Neural-network predictions for materials that may not exist (not calculations)

We ran ML-DFT (r2SCAN) on SnCa2Sr6O10 [R3] and found that its m*_pol (electron) is 0.66 mₑ.
When Mg4SnGe3As8 [P-62c] is calculated with ML-DFT (r2SCAN), the m*_pol (electron) is 0.118 mₑ.
When MgSiO3 [R-3] is calculated with ML-DFT (r2SCAN), the m*_pol (electron) is 0.56 mₑ.
When BaSrMg4P4 [P-3m1] is calculated with ML-r2SCAN+rVV10 and r2SCAN, the m*_pol (electron) is 0.53 mₑ.
We ran ML-r2SCAN+rVV10 and r2SCAN on GaLa3Se6 [Cmc21] and found that its m*_pol (electron) is 1.38 mₑ.
When InCa2SbO6 [Fm-3m] is calculated with ML-DFT (r2SCAN), the m*_pol (electron) is 0.48 mₑ.
When CuFe2CaSr2O7 [Fd-3m] is calculated with ML-DFT (r2SCAN), the m*_pol (electron) is 1.93 mₑ.
When NH4HS2O7 [P21/c] is calculated with ML-DFT (r2SCAN), the m*_pol (electron) is 1.15 mₑ.
When ZrBa2TeO6 [Fm-3m] is calculated with ML-DFT (r2SCAN), the m*_pol (electron) is 0.86 mₑ.
When Y2SrSe4 [I-42d] is calculated with ML-r2SCAN+rVV10 and r2SCAN, the m*_pol (electron) is 0.82 mₑ.
We ran ML-DFT (r2SCAN) on InCuSiSe4 [Cm] and found that its m*_pol (electron) is 0.199 mₑ.
When Ba3Si6S9N4 [P3] is calculated with ML-DFT (r2SCAN), the m*_pol (electron) is 1.20 mₑ.
We ran ML-DFT (r2SCAN) on NaDy3O6 [P-1] and found that its m*_pol (electron) is 2.27 mₑ.
We ran ML-r2SCAN+rVV10 and r2SCAN on BaY2S4 [Pnma] and found that its m*_pol (electron) is 0.71 mₑ.
We ran ML-DFT (r2SCAN) on Sn2SiO6 [P-1] and found that its m*_pol (electron) is 0.51 mₑ.
When In4Te6As7P [C2/c] is calculated with ML-DFT (r2SCAN), the m*_pol (electron) is 0.294 mₑ.
We ran ML-DFT (r2SCAN) on NpLaNa2O6 [P21/c] and found that its m*_pol (electron) is 13.0 mₑ.
We ran ML-r2SCAN+rVV10 and r2SCAN on BiSc3O6 [P21] and found that its m*_pol (electron) is 2.77 mₑ.
When Ba5Ca3Te8 [R-3m] is calculated with ML-r2SCAN+rVV10 and r2SCAN, the m*_pol (electron) is 0.51 mₑ.
When Mg2Sn [Fd-3m] is calculated with ML-r2SCAN+rVV10 and r2SCAN, the m*_pol (electron) is 0.228 mₑ.
We ran ML-DFT (r2SCAN) on CuNd2TlS4 [Cmcm] and found that its m*_pol (electron) is 1.14 mₑ.
When InZnAsTe [R3m] is calculated with ML-DFT (r2SCAN), the m*_pol (electron) is 0.054 mₑ.
We ran ML-DFT (r2SCAN) on C5H4CuN3O [Pnma] and found that its m*_pol (electron) is 6.6 mₑ.
When ordered Ba0.25Ca0.75F2 [Pm-3m] is calculated with ML-DFT (r2SCAN), the m*_pol (electron) is 1.78 mₑ.
We ran ML-DFT (r2SCAN) on K10Rb2BaNiPF13 [P4/nmm] and found that its m*_pol (electron) is 8.1 mₑ.
We ran ML-r2SCAN+rVV10 and r2SCAN on AlLi3S2 [P3m1] and found that its m*_pol (electron) is 0.58 mₑ.
When LuLiS2 [P3m1] is calculated with ML-DFT (r2SCAN), the m*_pol (electron) is 0.99 mₑ.
When Ca3BCNCl2 [Pnma] is calculated with ML-DFT (r2SCAN), the m*_pol (electron) is 1.02 mₑ.
We ran ML-DFT (r2SCAN) on HoLaNaKO4 [C2] and found that its m*_pol (electron) is 0.99 mₑ.
We ran ML-DFT (r2SCAN) on PtLa6O12 [R-3] and found that its m*_pol (electron) is 5.1 mₑ.
We ran ML-DFT (r2SCAN) on ordered MgSn0.9375Ge0.0625P2 [I-4] and found that its m*_pol (electron) is 0.189 mₑ.
When Rb3FrGe2P4 [Fmm2] is calculated with ML-r2SCAN+rVV10 and r2SCAN, the m*_pol (electron) is 1.13 mₑ.